| Crystal | Space group | System | Theory | Remark | Result |
|---|---|---|---|---|---|
| Hg (quicksilver) | Fm-3m | (111) surface plane | ML-DFT-r2SCAN | - | work function φ 4.32 eV |
| Ca2P7Br | C2221 | - | ML-DD-r2SCANH with spin-orbit coupling | - | estimated band-gap energy 2.57 eV |
| a-Ge0.19As0.46Te0.2Se0.15 | - | - | ML-r2SCAN with HSE06's shift | a learned potential made the glass; this method failed a lab check | estimated Tauc gap 0.79 eV |
| FeSbAs | P21/c | Se on As's site | ML-DFT-HSE06 | further charges may be stable | acceptor ionization energy (0/-1) 0.99 eV |